To the reader: each result here is what a machine-learned model estimates the named functional would give, not a calculation or measurement. Some random noise has been added.

As for F on S's site next to O on S's site in 2H-MoS2 (P63/mmc), the E_b (neutral pair from neutral constituents, isolated defects minus complex) with estimated hybrid DFT (HSE06) comes out at about 0.4 eV.
The estimated DFT (r2SCAN) functional places the segregation energy (dopant energy at the best interface site minus that inside the semiconductor) for the Ti_i defect at the Si(001) face beneath a layer of NbCr2 (remark: an idealized interface) at about -2.14 eV.
Question: For B on Sn's site next to Cr on Sn's site in alpha-SnO (P4/nmm), what is the binding energy for neutral defects (positive if bound) in estimated hybrid DFT (HSE06)? Answer: -1.1 eV.
The value we adopt for the estimated hybrid DFT (HSE06) complex binding energy (neutral pair from neutral constituents, positive if bound) of Ag on Ge's site next to interstitial Li in rutile GeO2 (P42/mnm) is about 3.2 eV.
Here the best-site segregation energy for the chromium interstitial sitting between the CuAl film and the SiGe(110) surface (remark: an idealized interface) is given by estimated DFT (r2SCAN) as -2.5 eV.
Applied to the 1NN complex of one fluorine atom in place of a host Se atom with one niobium atom in place of a host Mo atom in 1L MoSe2 (remark: all defects neutral), estimated hybrid DFT (HSE06) gives the defect-pair binding energy as about 1.7 eV.
For a system consisting of a pair made of chlorine on the tellurium site and a vanadium interstitial defect in Te1 Zn1, the estimated hybrid DFT (HSE06) binding energy (positive if they attract) (between neutral defects) is about 0.3 eV.
For the relaxed adhesion energy (work per area to split the interface, minimized over which surface keeps the impurity) of the NiAl(110)/TiC(110) (rock salt type) boundary decorated with nitrogen at a coverage of 2/3 ML (remark: this method has passed no lab check, and failed one on pairs that react), estimated r2SCAN+rVV10 yields about 2.5 J/m^2.
The entry for the In(101)/Ta2C(0001) (anti-CdI2 type) interface after the addition of 1.1e15 fluorine atoms per square centimetre (remark: this method has passed no lab check, and failed one on pairs that react) records the estimated r2SCAN+rVV10 relaxed interfacial work of separation as about 0.8 J/m^2.
Evaluating the pair binding energy (neutral defects, energy released on pairing) for a Se dopant on an O site neighboring vanadium at an interstitial site in rutile (titanium dioxide) with estimated hybrid DFT (HSE06) gives about 0.2 eV.
What does estimated hybrid DFT (HSE06) give for the E_bind for neutral defects (energy released on pairing) of a beryllium–cadmium defect pair (BeGe–CdGe) in zinc-blende Si0.5Ge0.5 (alloy in an ordered configuration)? 0.72 eV.
Our estimated hybrid DFT (HSE06) estimate of the pairing energy (neutral defects, energy cost of separating the pair) for the Ga–Mn complex (Ga_Ge–Mn_Ge) in diamond-cubic germanium is about -0.08 eV.
The estimated hybrid DFT (HSE06) data give the binding energy (positive if they attract) (between neutral defects) for a defect pair of a Mo-site vacancy and a Cu atom occupying a Mo lattice site in 2H-molybdenum disulphide as about 0.7 eV.
Going by estimated DFT (r2SCAN), the bulk-to-interface segregation energy for interstitial zirconium at the interface between a-AlO1.29N0.14 and Si(001) (remark: an idealized interface; a learned potential made the glass) should be -0.1 eV.
